Estimated by a model fitted to DFT

## Fm$\bar{3}$m copper(110)/I4$_1$/a CaZnF$_4$(001) interface
estimated r²SCAN+rVV10 results
remark: this method failed a lab check: work of separation
work of separation: 0.65 J m⁻²

## Pa$\bar{3}$ palladium diarsenide (100)/F$\bar{4}$3m aluminum antimonide (110) interface
estimated r²SCAN+rVV10 results
remark: this method failed a lab check: work of separation
work of separation: 1.08 J m⁻²

## Pm-3m NbIr3(110) on R-3 CaSnO3(01-12)
estimated r²SCAN+rVV10 results
remark: this method failed a lab check: work of separation
work of separation: 2.45 J m⁻²

## Ti(0001) on Si-ended La2SiO5(010) (X1 oxyorthosilicate structure)
estimated r²SCAN+rVV10 results
remark: this method failed a lab check: a work of adhesion's change between two substrates
work of separation: 1.72 J m⁻²

## Pm$\bar{3}$m NbRh$_3$(110)/Pbca zinc monoantimonide (100) interface
estimated r²SCAN+rVV10 results
remark: this method failed a lab check: work of separation
work of separation: 3 J m⁻²

## Cmcm ZrSi2(021) on I4/mcm CoSn2(101)
estimated r²SCAN+rVV10 results
work of separation: 1.73 J m⁻²

## I4/mmm zirconium dihydride (101)/P6$_3$/mmc Ti$_2$AlN(0001) interface
estimated r²SCAN+rVV10 results
work of separation: 3.28 J m⁻²

## I4/mcm pentaniobium trisilicide (100)/Im$\bar{3}$m lithium(110) interface
estimated r²SCAN+rVV10 results
work of separation: 2.14 J m⁻²

## P63/mmc Tc(10-10) on Pnma SrRuO3(010)
estimated r²SCAN+rVV10 results
work of separation: 3.98 J m⁻²

## Pnnm bismuth oxysulfide (021)/P$\bar{3}$m1 neodymium oxyselenide (0001) interface
estimated r²SCAN+rVV10 results
work of separation: 0.83 J m⁻²

## I4/mmm molybdenum disilicide (001)/Pbcn ditungsten carbide (010) interface
estimated r²SCAN+rVV10 results
work of separation: 4.49 J m⁻²

## P4$_2$/mnm molybdenum dioxide (101)/R$\bar{3}$m PtCoO$_2$(0001) interface
estimated r²SCAN+rVV10 results
work of separation: 4.03 J m⁻²

## I4/mmm tungsten disilicide (001)/Fm$\bar{3}$m sodium chloride (110) interface
estimated r²SCAN+rVV10 results
remark: this method failed a lab check: work of separation
work of separation: 0.51 J m⁻²

## Fd-3m NdMg2(111) on Fd-3m LaRh2(111)
estimated r²SCAN+rVV10 results
work of separation: 2.51 J m⁻²

## Pnma Ni3B(010) on Pnma BaH2(001)
estimated r²SCAN+rVV10 results
remark: this method failed a lab check: work of separation
work of separation: 1.99 J m⁻²

## Pnma Cr$_3$C(011)/Pm$\bar{3}$n niobium-germanium(100) interface
estimated r²SCAN+rVV10 results
work of separation: 4.91 J m⁻²

## Pm$\bar{3}$m TbZn(110)/Pm$\bar{3}$m BaNbO$_3$(110) interface
estimated r²SCAN+rVV10 results
work of separation: 1.88 J m⁻²

## Cmcm CaAg(010)/P6$_3$/mmc molybdenum ditelluride (0001) interface
estimated r²SCAN+rVV10 results
remark: this method failed a lab check: work of separation
work of separation: 0.82 J m⁻²

## Fm$\bar{3}$m niobium carbide (100)/P4/mmm CoPt(101) interface
estimated r²SCAN+rVV10 results
work of separation: 2.67 J m⁻²

## R-3m Sb2Te2Se(0001) on Pmn21 Cu2ZnSiS4(010)
estimated r²SCAN+rVV10 results
work of separation: 0.3 J m⁻²

## P63/mmc Ti(10-10) on R-3m Bi2Te2S(0001)
estimated r²SCAN+rVV10 results
remark: this method failed a lab check: work of separation
work of separation: 2.53 J m⁻²

## P6$_3$/mmc lanthanum(0001)/I$\bar{4}$2d copper aluminum diselenide (101) interface
estimated r²SCAN+rVV10 results
remark: this method failed a lab check: work of separation
work of separation: 1.73 J m⁻²

## P4/mmm MnIr(112)/R3m germanium telluride (11$\bar{2}$0) interface
estimated r²SCAN+rVV10 results
remark: this method failed a lab check: work of separation
work of separation: 2.28 J m⁻²

## Cmcm CaPtO3(010) on Fm-3m ZrO2(111)
estimated r²SCAN+rVV10 results
work of separation: 1.35 J m⁻²

## Fm-3m Cs2TeBr6(100) on Pa-3 FeS2(100)
estimated r²SCAN+rVV10 results
work of separation: 0.26 J m⁻²

## I41/amd Sn(110) on F-43m BeSe(110)
estimated r²SCAN+rVV10 results
remark: this method failed a lab check: work of separation
work of separation: 0.4 J m⁻²

## F$\bar{4}$3m cadmium telluride (110)/R$\bar{3}$m NaTmS$_2$(0001) interface
estimated r²SCAN+rVV10 results
work of separation: 0.27 J m⁻²

## titanium disilicide (111) (C54 type)–lead(111) interface
estimated r²SCAN+rVV10 results
remark: this method has passed no lab check, and failed one on pairs that react
work of separation: 0.97 J m⁻²

## Cmcm zirconium digermanide (010)/I$\bar{4}$ Cu$_2$ZnGeTe$_4$(001) interface
estimated r²SCAN+rVV10 results
remark: this method failed a lab check: work of separation
work of separation: 1.77 J m⁻²

## N-terminated ε-Fe2N-structured ditantalum nitride (11$\bar{2}$1)–iron(110) interface
estimated r²SCAN+rVV10 results
remark: this method has passed no lab check, and failed one on pairs that react
work of separation: 3.25 J m⁻²

## Fm$\bar{3}$m yttrium dihydride (111)/P6$_3$/mmc erbium(10$\bar{1}$1) interface
estimated r²SCAN+rVV10 results
work of separation: 1.88 J m⁻²

## Fm$\bar{3}$m tin telluride (100)/P6$_3$mc aluminum nitride (10$\bar{1}$0) interface
estimated r²SCAN+rVV10 results
work of separation: 0.98 J m⁻²